Estimates, from a fitted model

For each compound: ML-estimated highest zone-centre phonon frequency [cm⁻¹]; ML-estimated thermal conductivity [W/(cm K)]; ML-estimated enthalpy of formation from the elements [eV/atom]; ML-estimated bulk modulus [GPa]; ML-estimated melting point [K]
K$_2$Yb$_2$Ti$_{2.91}$Ge$_{0.09}$O$_{10}$: 803, 0.027, -3.3, 134, 1900
CaAlGeH: 1210, 0.043, -0.50, 49.5, 1100
Ru$_{0.75}$Os$_{0.25}$S$_{1.92}$: 467, 0.15, -0.66, 197, 1900
Ba$_2$PO$_4$: 970, 0.021, -3.2, 70, 1900
Bi3BWO9: 1218, 0.012, -1.8, 72, 1200
Ag$_3$SbTe$_2$S$_2$: 318, 0.0035, -0.15, 32.5, 790
Cd6Sn3GeS14: 395, 0.013, -0.64, 39.4, 1100
Sc$_2$CoO$_4$: 672, 0.068, -3.2, 184, 2400
AsSeI$_3$F$_6$: 638, 0.009, -1.3, 12.2, 390
Ta$_{0.81}$Co$_{0.99}$Ni$_{0.01}$Sb: 285, 0.037, -0.30, 153, 1600
Sr$_2$Ni$_2$O$_5$: 630, 0.021, -2.0, 121, 1600
ZnCr2Se3.2S0.8: 345, 0.028, -0.8, 79, 1500
Nd2MnNiO6: 642, 0.028, -2.8, 170, 1900